the interface of MgxZn1−xO (x = 0.3125) with AlN, strained to ZnO (0001) was studied in ML-HSE06+SOC (remark: this method failed a lab check), where its valence band discontinuity ΔE_v (positive if higher in the first layer) equals 0.2 eV. PbSi2O6 in P-31m was studied in ML-DFT-r2SCAN, where its static k value equals 14. The (001) surface of NdGa3Sb2 in C2/m was studied in ML-DFT-r2SCAN, where its surface energy equals 0.5 J/m^2. Within ML-DFT-HSE06, PbSi2O5 in Pnma is found to have an ε_∞ of 3.0. Within ML-r2SCAN+U+rVV10, a (001)-oriented surface of copper sulphate in P-1 is found to have a VBM depth below vacuum of 8.2 eV. CoPdAl2 in P4/mmm was studied in ML-DFT-r2SCAN, where its estimated band gap equals 0.0 eV. Within ML-DFT-r2SCAN, AcMgGeBr in R-3m is found to have a r2SCAN high-frequency relative permittivity of 8. a CdZr electrode on HfO2, with 2 interfacial O atoms per nm² was studied in ML-DFT-r2SCAN (remark: a learned potential made the glass; this method failed a lab check), where its Φ_m,eff equals 3.7 eV.